Compound	Space group	System	Method	Remark	Result
interface between amorphous Ge0.9Zn0.1O1.9 and GaN	-	-	ML-r2SCAN with hybrid band edges	a learned potential made the glass; this method failed a lab check	electron barrier 0.83 eV
Gd3PtIn2	P-3m1	(10-13) surface	ML-r2SCAN meta-GGA	-	work function 3.43 eV
As1 Rh1 S4	C2/m	(100) surface plane	ML-r2SCAN meta-GGA	-	ionization energy 6.20 eV
Br7 Cl4 F1 Hf2 Tl4	C2/m	-	ML-r2SCAN+rVV10	-	estimated band gap 3.55 eV
S2 Si1	I-42d	point defect Cl_S	ML-HSE06 hybrid DFT	further charges may be stable	transition level above valence band (+1/0) 2.69 eV
Ge3Sb2O9	I-43m	-	ML-r2SCAN meta-GGA	-	electronic permittivity by r2SCAN 3.44
P4 S9	Ima2	-	ML-r2SCAN and r2SCAN+rVV10	-	static dielectric constant 5.45
Ca3Co8B6	Fmmm	(111) surface	an ML model of the study of adsorption in HSE06 (starting from r2SCAN's structures)	-	adsorption energy of O by HSE06 -1.70 eV
Ba5 S6 Sn1	C2/m	point defect Ba_i, under the most favorable growth conditions for the defect	ML-r2SCAN+rVV10 with HSE06 band edges	further charges may be stable	formation energy with Fermi level in mid gap 2.79 eV
Al2 Ge2 S7	P-1	-	ML-r2SCAN+rVV10	without LO-TO splitting	highest zone-center phonon frequency 498 cm-1
Cs4 F10 Fe3	Cmce	-	ML-r2SCAN meta-GGA	without LO-TO splitting	highest zone-center phonon frequency 458 cm-1
Ba5MgPo6	C2/m	Cr on Mg's site	ML-HSE06 hybrid DFT	further charges may be stable	transition level above valence band (0/-1) 1.31 eV
film of HfS2(0001) (P-3m1) on TbZn(110) (Pm-3m)	-	-	ML-r2SCAN+rVV10	this method failed a lab check	work of separation 1.54 J/m²
N4 Ti3	Pnma	(101) surface plane, from the bulk band edges	ML-r2SCAN meta-GGA	-	ionization energy 5.39 eV
Rb2BaNaAg4Sb3	R-3m	-	ML-r2SCAN+rVV10	-	hole mass 0.316 m_e
film of MgSe2(100) (Pa-3) on Bi2Te3(0001) (R-3m)	-	-	ML-r2SCAN+rVV10	this method failed a lab check	work of separation 0.28 J/m²
Mg1 S2 Zn1	P3m1	at T = 300 K	ML-r2SCAN+rVV10	-	isotopically pure lattice thermal conductivity 19.2 W/(m K)
As16 Ga14 Mn1 Sn1	I-42m	point defect V_As	ML-r2SCAN with HSE06 band edges	further charges may be stable	transition level above valence band (+1/0) 0.55 eV
Ba1 Cu1 O7 P2	P2_1/c	-	ML-r2SCAN+U	-	estimated band gap 2.59 eV
Mg2 Pd6 V1	P-62m	-	ML-r2SCAN meta-GGA	-	bulk modulus 139 GPa
amorphous 48.1HfO2–26.2SiO2–9.3Al2O3–16.4ZrO2 (mol%)	-	-	ML-r2SCAN with HSE06's shift	a learned potential made the glass; this method failed a lab check	estimated Tauc gap 5.59 eV
amorphous Al0.6La0.4O1.5 on 3C-SiC	-	-	ML-r2SCAN with hybrid band edges	a learned potential made the glass; this method failed a lab check	electron barrier 2.99 eV
AlN	P42/mnm	C on N's site	ML-HSE06 hybrid DFT	further charges may be stable	transition level above valence band (+1/0) 0.73 eV
Mn1 Pd2 Zn1	I4/mmm	(110) surface plane	ML-r2SCAN meta-GGA	-	work function 4.26 eV
Mg3 Na4 Si5	P-3m1	-	ML-r2SCAN meta-GGA	-	formation energy -0.06 eV/atom
O10 Sn2 Zr3	Cmm2	(100) surface plane, from the bulk band edges	ML-HSE06 hybrid DFT	-	ionization energy 8.55 eV
1L ZrNCl/Sb(0001) interface	-	-	ML-r2SCAN+rVV10 with HSE06 band edges	this method failed a lab check	electron barrier 0.22 eV
B4 Ce1 Fe4	P4_2/n	(120) surface plane	ML-RPBE	-	adsorption energy of C by RPBE 1.47 eV
B1 Co1 Ti5 Zn2	I4mm	-	ML-DFT (PBEsol)	-	formation energy -0.33 eV/atom
SrC2O2N2	R3c	(10-14) surface	ML-r2SCAN meta-GGA	-	ionization energy 5.83 eV
MgBe3S4	R3m	Mg migration by the vacancy mechanism, charge: 2, path: the easiest	ML-r2SCAN on a learned potential's paths	-	migration barrier 0.87 eV
As2 Ba1 F12	P-4m2	-	ML-r2SCAN and r2SCAN+rVV10	-	electronic permittivity 1.94